These calculated values have been blurred a little, so none is exact.

The approximate DFT-HSE06 energy barrier for three-dimensional migration for diffusion of Ga-site Be via Ga vacancies in zincblende GaP (-4 charge state) (remark: The guest and the vacancy have formal charges of one sign, so they may repel, and be kept together only by the definition) is about 2.27 eV.
The complex binding energy (> 0 is attractive) for (O_i-O_i)′′ formed from O_i′′ + O_i^{×} for an O_i-O_i pair in monoclinic ZrO2, according to approximate DFT-r2SCAN, is 0.0 eV.
According to approximate DFT-r2SCAN, the three-dimensional diffusion barrier (upper limit) for Ta_i diffusion in bulk 2H-WS2 (neutral, unpaired electrons: 5) (remark: If the spin changes on the way, to 1 unpaired electrons, the barrier in r2SCAN could be as low as 1.19 eV; If the spin changes on the way, to 1 unpaired electrons, the barrier in HSE06 could be as low as 1.63 eV; If the spin changes on the way, to 3 unpaired electrons, the barrier in r2SCAN could be as low as 1.25 eV; If the spin changes on the way, to 3 unpaired electrons, the barrier in HSE06 could be as low as 1.65 eV) equals about 2.81 eV.
As for the 2D heterostructure GaTe/PbI2, the conduction band offset (top layer relative to the bottom layer) with approximate r2SCAN+rVV10 with HSE06 band edges comes out at about 0.8 eV.
This section concerns Ge_Ga or Ge_In at the In0.25Ga0.75As/GaAs(001) interface (incorporated dose: 1.56x10^14 at/cm2), whose dopant energy at the interface relative to that in bulk GaAs in approximate DFT-HSE06 is about -0.06 eV.
Here the valence band offset (first layer relative to the second layer) for Ge/In0.5Al0.1875Ga0.3125P on Ge(110) is given by approximate HSE06+SOC as 1.18 eV.
